Learned estimates of DFT results.

When amorphous Si26.7Mg9.9O63.4 is calculated with ML-r²SCAN with HSE06's shift (remark: a learned potential made the glass; this method failed a lab check), the estimated E_g (Tauc) is 6.40 eV.

When amorphous Al26.4Ti7.2Ge4.2O62.3 is calculated with ML-r²SCAN with HSE06's shift (remark: a learned potential made the glass; this method failed a lab check), the estimated E_g (Tauc) is 4.41 eV.

When amorphous Ni77Ta23 oxide is calculated with ML-r²SCAN with HSE06's shift (remark: a learned potential made the glass; this method failed a lab check), the estimated E_g (Tauc) is 4.34 eV.

When amorphous niobium-tellurium-selenium (7 at.% Nb, 16 at.% Te and 77 at.% Se) is calculated with ML-r²SCAN with HSE06's shift (remark: a learned potential made the glass; this method failed a lab check), the estimated E_g (Tauc) is 1.09 eV.

We ran ML-r²SCAN with HSE06's shift on amorphous Al77Si19Ba4 oxide (remark: a learned potential made the glass; this method failed a lab check) and found that its estimated E_g (Tauc) is 5.90 eV.

When amorphous Si29.3Ge9.8O26.8N34.1 is calculated with ML-r²SCAN with HSE06's shift (remark: a learned potential made the glass; this method failed a lab check), the estimated E_g (Tauc) is 4.27 eV.

We ran ML-r²SCAN with HSE06's shift on amorphous Si38Al2O22.2N37.8 (remark: a learned potential made the glass; this method failed a lab check) and found that its estimated E_g (Tauc) is 4.97 eV.

When amorphous Se76Si24 oxide is calculated with ML-r²SCAN with HSE06's shift (remark: a learned potential made the glass; this method failed a lab check), the estimated E_g (Tauc) is 4.49 eV.

When amorphous Si25.5B8.4Al1O65.1 is calculated with ML-r²SCAN with HSE06's shift (remark: a learned potential made the glass; this method failed a lab check), the estimated E_g (Tauc) is 8.11 eV.

We ran ML-r²SCAN with HSE06's shift on amorphous Ge32Ag13S55 (remark: a learned potential made the glass; this method failed a lab check) and found that its estimated E_g (Tauc) is 1.58 eV.

We ran ML-r²SCAN with HSE06's shift on amorphous germanium-arsenic-selenium-sulfur (14 at.% Ge, 11 at.% As, 62 at.% Se and 13 at.% S) (remark: a learned potential made the glass; this method failed a lab check) and found that its estimated E_g (Tauc) is 1.80 eV.

When amorphous Ti14Si12Ge7.3O66.7 is calculated with ML-r²SCAN with HSE06's shift (remark: a learned potential made the glass; this method failed a lab check), the estimated E_g (Tauc) is 4.60 eV.

We ran ML-r²SCAN with HSE06's shift on amorphous Ta60Ni40 oxide (remark: a learned potential made the glass; this method failed a lab check) and found that its estimated E_g (Tauc) is 4.55 eV.

We ran ML-r²SCAN with HSE06's shift on amorphous Hf40Sr32Ba21Si7 oxide (remark: a learned potential made the glass; this method failed a lab check) and found that its estimated E_g (Tauc) is 5.20 eV.

When amorphous tellurium-selenium (21 at.% Te and 79 at.% Se) is calculated with ML-r²SCAN with HSE06's shift (remark: a learned potential made the glass; this method failed a lab check), the estimated E_g (Tauc) is 1.06 eV.

We ran ML-r²SCAN with HSE06's shift on amorphous Si32.6Mg8.6Ba4.1O8.8N46 (remark: a learned potential made the glass; this method failed a lab check) and found that its estimated E_g (Tauc) is 4.37 eV.